Machine-learning estimates, not calculations

monoclinic HfO2, As_O substitution next to a Co_i interstitial / surrogate HSE06 / energy gain upon As_O(+5) + Co_i(+3) → As_O–Co_i(+8) -2.16 eV
bulk 2H-MoS2, Ca on Mo's site next to Nb on Mo's site / surrogate HSE06 / complex binding energy for total charge -1 0.21 eV
3C-SiC (F-43m), P at a site normally held by Si adjacent to a single Be atom replacing C / ML-estimated HSE06 / energy lowering upon pairing, Be_C(-1) + P_Si(+1) → Be_C–P_Si(0) 1.61 eV
theta-Al2O3, nearest-neighbor pair of a Li atom at an interstitial site and a V_O vacancy / ML-HSE06 (remark: shallow levels aren't counted) / energy of the +1/0 transition above the valence band top 5.39 eV
monoclinic ZrO2 (P21/c), Re on Zr's site next to Si on Zr's site / ML-HSE06 (remark: shallow levels aren't counted) / +2/+1 level, VBM-referenced 3.03 eV
α-quartz SiO2, nearest-neighbour configuration of Se substituting for O and substitutional Hf on the Si site / ML-HSE06 (remark: shallow levels aren't counted) / location of ε(+4/+3) above the valence band edge 0.15 eV
Si-I, vacant Si site next to interstitial Ni / surrogate HSE06 (remark: shallow levels aren't counted) / -1/-2 thermodynamic level (from VBM) 0.97 eV